Estimates for ideal, clean interfaces

[ML-estimated r²SCAN+rVV10] cubic Mo3Ga (111)/hexagonal CaAgAs (0001) (remark: this method failed a lab check: work of separation): ideal work of separation (W_sep) = 1.93 J m-2
[ML-estimated r²SCAN+rVV10] cubic Ti2C (100)/rhombohedral Ca2PI (10-14) (remark: this method failed a lab check: work of separation): ideal work of separation (W_sep) = 1.03 J m-2
[ML-estimated r²SCAN+rVV10] zircon-type HfSiO4 (110)/tetragonal Li2CN2 (101): ideal work of separation (W_sep) = 0.5 J m-2
[ML-estimated r²SCAN+rVV10] OsO2 (110) (rutile structure) with an Os (0001) overlayer (remark: this method has passed no lab check, and failed one on pairs that react): separation work = 2.57 J m-2
[ML-estimated r²SCAN+rVV10] Ir(001) on YTaO4(−111) (M′-fergusonite structure) (remark: this method failed a lab check: a work of adhesion's change between two substrates): separation work = 1.38 J m-2
[ML-estimated r²SCAN+rVV10] chalcopyrite CaGeN2 (001)/cubic SrTe (100): ideal work of separation (W_sep) = 0.76 J m-2
[ML-estimated r²SCAN+rVV10] orthorhombic CaH2 (001)/rhombohedral Ba3Nb2O8 (0001): ideal work of separation (W_sep) = 0.65 J m-2
[ML-estimated r²SCAN+rVV10] WC-type ZrTe (10-10)/tetragonal TeO2 (100) (remark: this method failed a lab check: work of separation): ideal work of separation (W_sep) = 0.24 J m-2
[ML-estimated r²SCAN+rVV10] Cu3Au-type HfIr3 (110)/body-centered cubic Li (100): ideal work of separation (W_sep) = 3.33 J m-2
[ML-estimated r²SCAN+rVV10] cubic BP (110)/rhombohedral TlSbTe2 (0001): ideal work of separation (W_sep) = 0.51 J m-2
[ML-estimated r²SCAN+rVV10] P-6m2 MoC(10-10) on P4132 Nb3Al2C(100): ideal work of separation (W_sep) = 4.32 J m-2
[ML-estimated r²SCAN+rVV10] rhombohedral CaUO4 (01-12)/trigonal Tm2O2S (0001): ideal work of separation (W_sep) = 1.67 J m-2
[ML-estimated r²SCAN+rVV10] cubic CaS (100)/cubic BP (100): ideal work of separation (W_sep) = 0.9 J m-2
[ML-estimated r²SCAN+rVV10] cubic Ir (111)/monoclinic ZnSiO3 (100) (remark: this method failed a lab check: work of separation): ideal work of separation (W_sep) = 1.37 J m-2
[ML-estimated r²SCAN+rVV10] cubic CoSi2 (111)/cubic PbTe (100) (remark: this method failed a lab check: work of separation): ideal work of separation (W_sep) = 1.06 J m-2
[ML-estimated r²SCAN+rVV10] P-31c Ti3O(10-10) on P63/m Ti3Se4(10-10): ideal work of separation (W_sep) = 2.11 J m-2
[ML-estimated r²SCAN+rVV10] R-3c InF3(10-14) on F-43m TaRuSb(110): ideal work of separation (W_sep) = 2.18 J m-2
[ML-estimated r²SCAN+rVV10] MgCu2-type ScNi2 (111)/orthorhombic SrCaGe (001) (remark: this method failed a lab check: work of separation): ideal work of separation (W_sep) = 2.25 J m-2
[ML-estimated r²SCAN+rVV10] WB (110) (α-MoB structure) with a Rh (111) overlayer (remark: this method has passed no lab check, and failed one on pairs that react): separation work = 4.67 J m-2
[ML-estimated r²SCAN+rVV10] Pm-3n Mo3Ge(100) on P-31m CdAs2O6(10-12) (remark: this method failed a lab check: work of separation): ideal work of separation (W_sep) = 3.17 J m-2
[ML-estimated r²SCAN+rVV10] body-centered cubic V (100)/orthorhombic YSi (111): ideal work of separation (W_sep) = 3.05 J m-2
[ML-estimated r²SCAN+rVV10] Pnma MoO3(100) on P21/c NdSe2(100): ideal work of separation (W_sep) = 0.57 J m-2
[ML-estimated r²SCAN+rVV10] tetragonal LaCuOSe (101)/emplectite BiCuS2 (001): ideal work of separation (W_sep) = 0.7 J m-2
[ML-estimated r²SCAN+rVV10] AgMg(110) on Mo2N(101) (anti-anatase structure) (remark: this method has passed no lab check, and failed one on pairs that react): separation work = 2.72 J m-2